Surrogate-model predictions for materials that may not exist:

ML-r2SCAN meta-GGA predicts that C9H21O4P (space group No. 173) has a r2SCAN high-frequency relative permittivity of 2.3. ML-r²SCAN+U and HSE06 gives CdGa2Fe6O13 (space group I41/amd) an ε_∞ of 4.7. ML-r²SCAN+U and HSE06 predicts that Al3TaSr4Br2O10 (space group No. 14) has an ε_∞ of 3.1. ML-r2SCAN meta-GGA gives the indium tin fluoride InSnF4 (space group No. 10) a r2SCAN high-frequency relative permittivity of 3.4. ML-r²SCAN and r²SCAN+rVV10 gives the palladium indium selenide PdIn2Se4 (space group No. 124) an ε_∞ of 7.9. ML-r²SCAN and r²SCAN+rVV10 predicts that Mg20TeSe16S3 (space group I-4m2) has an ε_∞ of 4.3. ML-r²SCANh gives TiGe6PtO16 (space group I-42m) an ε_∞ of 4.6. ML-PBE0 gives LaPb6O7Br (space group No. 63) an ε_∞ of 4.9. ML-r²SCAN+U and HSE06 predicts that AlZnON (space group No. 76) has an ε_∞ of 3.8. ML-r²SCANh gives the zinc titanium oxide ZnTi3O7 (space group No. 146) an ε_∞ of 5.3. ML-HSE06 hybrid DFT gives Al2SbO7H3 (space group No. 6) an ε_∞ of 3.0. ML-r2SCAN meta-GGA predicts that Bi2ScO4Cl (space group No. 123) has an ε_∞ of 5.3. ML-HSE06 hybrid DFT gives the rubidium strontium fluoride RbSrF3 (space group No. 36) an ε_∞ of 1.9. ML-r2SCAN meta-GGA gives the lithium beryllium hydride LiBeH3 (space group No. 221) an ε_∞ of 3.7. ML-HSE06 hybrid DFT predicts that Ba9Sc2Si6O24 (space group R-3) has an ε_∞ of 3.2. ML-r2SCAN meta-GGA predicts that the lead tin oxide PbSnO3 (space group No. 87) has an ε_∞ of 4.4. ML-r2SCAN meta-GGA gives the thallium mercury indium selenide Tl2HgIn2Se5 (space group No. 2) a r2SCAN high-frequency relative permittivity of 9. ML-HSE06 hybrid DFT gives Tc2WO2S4 (space group No. 156) an ε_∞ of 9. ML-r2SCAN meta-GGA gives FeTe4As6Ir3Rh (space group No. 1) an ε_∞ of 19. ML-PBEsol+U gives La2ZnRuO6 (space group P-3m1) an ε_∞ of 6.8. ML-r2SCAN meta-GGA predicts that CaZrO3 (space group Imma) has a r2SCAN high-frequency relative permittivity of 4.3. ML-HSE06 hybrid DFT gives the lead aluminum niobium oxide PbAlNbO5 (space group No. 15) an ε_∞ of 4.7. ML-r²SCAN+rVV10 and HSE06 gives Pb2TeCl2 (space group Pnma) an ε_∞ of 7.7. ML-r2SCAN meta-GGA predicts that InGaSb2 (space group P-3) has an ε_∞ of 16.